compound; symmetry; functional; result
Ti2Ga3GeF18; #5; ML-HSE06 hybrid DFT; optical dielectric constant 2.29
Tl6Ti2O6Se; C2/m; ML-r2SCAN meta-GGA; clamped-ion permittivity ε∞ computed with the r2SCAN functional 6.41
Rb2Pd(IO3)6; #148; ML-HSE06 hybrid DFT; optical dielectric constant 3.88
BaSnGeO5; #15; ML-HSE06 hybrid DFT; optical dielectric constant 3.42
Cu2CdSiS2Se2; #5; ML-r2SCAN meta-GGA; clamped-ion permittivity ε∞ computed with the r2SCAN functional 7.55
Zn2Ni8Pt3O15; P4332; ML-HSE06 hybrid DFT; optical dielectric constant 5.65
LaTb4YBr2O8; #1; ML-HSE06 hybrid DFT; optical dielectric constant 3.66
SrBeGeO4; #82; ML-HSE06 hybrid DFT; optical dielectric constant 2.90
NdBiO3; R-3; ML-HSE06 hybrid DFT; optical dielectric constant 4.53
ordered BaGa2Te1.5Se1.5; #2; ML-HSE06 hybrid DFT; optical dielectric constant 6.93
LiHgO; #139; ML-r2SCAN meta-GGA; optical dielectric constant 5.67
SrLaAlTiO6; #99; ML-HSE06 hybrid DFT; optical dielectric constant 4.46